Approximate values from a learned model (not calculations):

Calculations on O on S's site in TaS3 (space group P21/c) (in the growth that favours it most) with ML-r2SCAN+rVV10 with HSE06 band edges (remark: further charges may be stable) yield a formation energy E_f of the defect with charge -1 for a Fermi level at the top of the valence band of 2.28 eV.
With ML-DFT (r2SCAN), we obtain for CaAl6Zn3Co7Ni (space group #5) a C33 of 224 GPa.
Calculations on Pu(NO2)3 (space group #160) with ML-DFT (r2SCAN) yield a lateral contraction ratio ν of 0.340.
Calculations on a neutral hafnium vacancy defect in Ba3HfF10 (space group #63) (Hf-rich conditions) with ML-DFT (r2SCAN) yield a change in total magnetization of 0.71 μ_B.